About these data: all values are estimated by a machine-learned model of the named method and are neither calculated nor measured. Some random noise has been added.

We consider NiAl(110) on VSi2(11-21) with C at 9.5 atoms per nm² where the two meet (remark: not checked against measurements), for which the ML-r2SCAN work of separation after relaxation is about 1.7 J/m^2.
Our ML-r2SCAN estimate of the impurity-modified work of separation for B-terminated ZrB2(0001) covered first with 9.6e14 Mg atoms per square centimetre and then with Cd(0001) (remark: not checked against measurements) is 1.04 J/m^2.
Within the ML-r2SCAN approximation, the work of separation after relaxation for a layer of Al3Sc(111) on a substrate of Al-terminated Ta2AlC(0001) with O at 0.38 monolayer coverage sandwiched between them (remark: not checked against measurements) takes the value 1.30 J/m^2.
Note that the ML-r2SCAN relaxed film-substrate work of separation for Re(0001)/PdSi(011) with S at a coverage of 0.92 ML between film and substrate (remark: not checked against measurements) is about 0.66 J/m^2.
For reference, the ML-r2SCAN film-substrate work of separation (including relaxation, with the impurity remaining on the surface where it is more stable) for an overlayer of Zn(0001) on MoSi2(110) with 5.7 C atoms per square nanometre at the buried interface (remark: not checked against measurements) is 1.3 J/m^2.
Entry for CaF2(110) coated with RuAl(110), with 3.6 F atoms per square nanometre at the boundary (remark: not checked against measurements): ML-r2SCAN relaxed separation energy per unit area = about 0.75 J/m^2.
Density functional theory with ML-r2SCAN puts the interfacial work of separation (both surfaces relaxed, impurity retained by the one that binds it more strongly) for PtCoO2(01-12) coated with Ag(111), with 11.6 atoms/nm² of F at the boundary (remark: not checked against measurements) at 1.4 J/m^2.
For an overlayer of Cr(110) on Si2N2O(010) with C at 12.8 atoms per nm² at the buried interface (remark: this method failed its lab check), the ML-r2SCAN+rVV10 relaxed work of separation (cost per unit area of detaching the film, with the impurity on the more favourable face) is 1.3 J/m^2.
As for the Ru(0001)/LiTaO3(10-10) interface with O at a dose of 1.1e15 cm^-2 (remark: not checked against measurements), the film-substrate work of separation (including relaxation, with the impurity remaining on the surface where it is more stable) with ML-r2SCAN comes out at 0.1 J/m^2.
